Within ML-r²SCAN+rVV10, the (10$\bar{1}$0) surface of AlSb in P6$_3$mc is found to have an ionization potential of 5.09 eV.
The (012) surface of FrRbAs3 in Fmmm was studied in ML-r²SCAN+rVV10, where its ionization potential equals 2.88 eV.
Within ML-r2SCAN, the (114) surface of BeNiW$_2$Se$_8$ in P4$_2$/m is found to have an ionization potential of 5.55 eV.
Within ML-r²SCAN+rVV10, the (210) surface of Sc2S3 in P21/m is found to have an ionization potential of 6.27 eV.
Within ML-r2SCAN, the (11$\bar{2}$0) surface of Sc$_3$CuSiS$_7$ in P6$_3$ is found to have an ionization potential of 4.97 eV.
Within ML-r2SCAN, the (001) surface of Ba$_2$CeO$_4$ in I4/mmm is found to have an ionization potential of 3.77 eV.
The (211) surface of CsHF$_2$ in I4/mcm was studied in ML-r2SCAN, where its ionization potential equals 7.17 eV.
The (10$\bar{1}$) surface of La$_5$Al$_3$Si$_3$O$_{18}$ in P$\bar{1}$ was studied in ML-r2SCAN, where its ionization potential equals 6.25 eV.